These notes report only estimates from a machine-learned model of what the named methods would give, not calculations or measurements. Some random noise has been added.

The pair binding energy (energy of the isolated neutral defects minus that of the neutral pair) for an adsorbed Mo atom and an adsorbed B atom on neighbouring sites in single-layer MoS2, according to estimated DFT-HSE06, is 1.6 eV.
Result for O-site Te adjacent to interstitial Al in alpha-Al<sub>2</sub>O<sub>3</sub>, estimated DFT-HSE06 level, binding energy (neutral defects, energy released on pairing): -0.2 eV.
Evaluating the binding energy E_b for neutral pair from neutral constituents (positive if bound) for the Ni–Zr complex (Ni(Al)–Zrᵢ) in rhombohedral AlLaO₃ with estimated DFT-HSE06 gives about 7.68 eV.
For interstitial Pt next to interstitial vanadium in wurtzite ZnO (P63mc), the pairing energy (positive = bound) for neutral pair from neutral constituents expected from estimated DFT-HSE06 is 2.15 eV.
Question: For the Re–Br complex (ReZn–BrTe) in cubic ZnTe, what is the binding energy of the complex (energy cost of separating the pair) for neutral defects in estimated DFT-HSE06? Answer: about 0.2 eV.
Evaluating the binding energy (positive if they attract) (between neutral defects) for the Ni_i-Co_i complex in C-type yttrium(III) oxide with estimated DFT-HSE06 gives about 1.3 eV.
At the estimated DFT-HSE06 level, the association energy for neutral pair from neutral constituents (> 0 is attractive) for Si on As's site next to interstitial B in cubic BAs (F-43m) is 1.8 eV.
According to estimated DFT-HSE06, the binding energy Eb (positive = bound) for neutral pair from neutral constituents for Cl on P's site next to Hf on Ga's site in zinc-blende GaP (F-43m) equals 0.6 eV.
If estimated DFT-HSE06 is used for Si_Zn–Ru_i in zinc(II) oxide, the resulting complex binding energy (neutral defects, energy released on pairing) is 0.07 eV.
Here the binding energy (positive if they attract) (between neutral defects) for lanthanum at the zinc position complexed with a zinc-site vacancy (La_Zn–V_Zn) in zinc-blende ZnSe is given by estimated DFT-HSE06 as 2.71 eV.
In the estimated DFT-HSE06 description of the (As_O–Pt_i) defect complex in sinoite (Si2N2O), the binding energy (positive if they attract) (between neutral defects) is 4.5 eV.
The estimated DFT-HSE06 functional places the binding energy for neutral defects (isolated defects minus complex) for V_Sn–Y_Sn in α-SnO at 0.3 eV.
Evaluating the binding energy of the complex (neutral defects, > 0 is attractive) for N on the S site next to Ni at an interstitial site in zinc blende ZnS (F-43m) with estimated DFT-HSE06 gives 3.03 eV.
Note that the estimated DFT-HSE06 binding energy (positive if they attract) (between neutral defects) for a defect pair of a niobium atom occupying a boron lattice site and a ruthenium atom occupying a boron lattice site in cubic BAs is 1.0 eV.
The estimated DFT-HSE06 functional places the binding energy (positive if they attract) (between neutral defects) for Ag on B's site next to Br on As's site in cubic BAs (F-43m) at 2.8 eV.
